# Learned estimates of DFT results (not first-principles results)

| crystal | space group | theory | result |
|---|---|---|---|
| Sn4Ge8Pd3Rh3 | #166 | ML-r2SCAN meta-GGA | plasma frequency 4.08 eV |
| LaPtGa6 | #123 | ML-r2SCAN meta-GGA | plasma frequency 4.82 eV |
| Y2Er2Rh2O | #139 | ML-r2SCAN meta-GGA | plasma frequency 3.23 eV |
| Ni5MgSc4 | #123 | ML-r2SCAN meta-GGA | plasma frequency 5.37 eV |
| Ba5Yb3Sc3Sn | P3m1 | ML-r2SCAN meta-GGA | plasma frequency 1.04 eV |
| Sr3Pd5Al6 | #59 | ML-r2SCAN meta-GGA | plasma frequency 3.65 eV |
| TaMo2Si | #40 | ML-r2SCAN meta-GGA | plasma frequency 4.31 eV |
| Gd3Mo2In | #65 | ML-r2SCAN meta-GGA | plasma frequency 3.07 eV |
| Pt2CoAl | #47 | ML-r2SCAN meta-GGA | plasma frequency 4.89 eV |
| Ca3Co4Sn4 | #217 | ML-r2SCAN meta-GGA | plasma frequency 1.64 eV |
| MnBe | #221 | ML-r2SCAN meta-GGA | plasma frequency 6.22 eV |
| Zr3V7Zn6 | P-62m | ML-r2SCAN meta-GGA | plasma frequency 1.66 eV |
| Sr12Nb3Ni5Au3 | I41/amd | ML-r2SCAN meta-GGA | plasma frequency 1.40 eV |
| YRh2Al9 | #141 | ML-r2SCAN meta-GGA | plasma frequency 2.61 eV |
| La2ZnAl3 | #25 | ML-r2SCAN meta-GGA | plasma frequency 3.20 eV |
| Y2NiPt | Pmc21 | ML-r2SCAN meta-GGA | plasma frequency 3.54 eV |
| Zr3Ni2N | #213 | ML-r2SCAN meta-GGA | plasma frequency 1.76 eV |
| Sc11Rh4Zr9 | #65 | ML-r2SCAN meta-GGA | plasma frequency 2.18 eV |
| Y2Ga3Ge2 | #12 | ML-r2SCAN meta-GGA | plasma frequency 4.55 eV |
| Nb3Si2AgAs2 | #174 | ML-r2SCAN meta-GGA | plasma frequency 2.18 eV |
| MoCr5 | #65 | ML-r2SCAN meta-GGA | plasma frequency 3.04 eV |
| LiTbCu2P2 | #164 | ML-r2SCAN meta-GGA | plasma frequency 1.87 eV |
| ordered LaMg0.5Zn0.5 | #123 | ML-r2SCAN meta-GGA | plasma frequency 3.39 eV |
| Ta4Ni3Ge4W4 | I4/mmm | ML-r2SCAN meta-GGA | plasma frequency 2.48 eV |
| Ca3Ag3P | #63 | ML-r2SCAN meta-GGA | plasma frequency 2.84 eV |
| Ca3Hf3Ni2Ir4Pd3 | #119 | ML-r2SCAN meta-GGA | plasma frequency 2.99 eV |
| Ag2MnAs | #123 | ML-r2SCAN meta-GGA | plasma frequency 4.27 eV |
| Co3Al2Ge | Cmmm | ML-r2SCAN, from the Fermi surface | mean plasma frequency 5.06 eV |
| Y3BiP | #162 | ML-r2SCAN+rVV10 | plasma frequency 2.12 eV |
| BaPd2Al | R-3m | ML-r2SCAN meta-GGA | plasma frequency 4.84 eV |
| Hf8GaAsRh2 | P4/mcc | ML-r2SCAN meta-GGA | plasma frequency 2.54 eV |
| Na2YAu2 | #136 | ML-r2SCAN meta-GGA | intraband plasma energy at the r2SCAN level 2.72 eV |